Surrogate-model predictions

CoSn(0001)/Co₂MnAl(111) interface / ML-r2SCAN+rVV10 / work of separation: 4.36 J/m²
tetragonal GeO₂(100)/CaB₂O₄(001) interface / ML-r2SCAN+rVV10 / work of separation: 0.69 J/m²
Os(101̄1)/Ti₃Ge(101) interface / ML-r2SCAN+rVV10 / work of separation: 5.61 J/m²
Cu(111) on ZrO2(001) (tetragonal zirconia structure) / ML-r2SCAN+rVV10 (remark: this method failed a lab check: a work of adhesion's change between two substrates) / work of separation: 0.86 J/m²
Zr₂Se(010)/PdHg(110) interface / ML-r2SCAN+rVV10 / work of separation: 2.53 J/m²
Cu₃Ge(100)/ScGe(010) interface / ML-r2SCAN+rVV10 / work of separation: 2 J/m²
cubic La(111)/ZrSiO₄(100) interface / ML-r2SCAN+rVV10 (remark: this method failed a lab check: work of separation) / work of separation: 1.65 J/m²
TaB(001)/Rh(111) interface / ML-r2SCAN+rVV10 / work of separation: 5.25 J/m²
Pm-3m Pd3Sn(100) on P-1 Nb2Se9(001) / ML-r2SCAN+rVV10 (remark: this method failed a lab check: work of separation) / work of separation: 1.79 J/m²
Bi₂Te₃(0001)/TlErS₂(0001) interface / ML-r2SCAN+rVV10 / work of separation: 0.21 J/m²
α-W(110)/CuRhO₂(101̄4) interface / ML-r2SCAN+rVV10 (remark: this method failed a lab check: work of separation) / work of separation: 4.22 J/m²
hexagonal La(0001)/PbTe(110) interface / ML-r2SCAN+rVV10 (remark: this method failed a lab check: work of separation) / work of separation: 1.6 J/m²
Cu(110)/YF₃(010) interface / ML-r2SCAN+rVV10 (remark: this method failed a lab check: work of separation) / work of separation: 0.55 J/m²
Pnma MgB4(001) on P63/mmc SrCuAs(10-10) / ML-r2SCAN+rVV10 / work of separation: 1.35 J/m²
Ni₂Si(001)/Ta₃N₅(001) interface / ML-r2SCAN+rVV10 (remark: this method failed a lab check: work of separation) / work of separation: 2.57 J/m²
Co₂MnSi(111)/Pt(110) interface / ML-r2SCAN+rVV10 / work of separation: 5.05 J/m²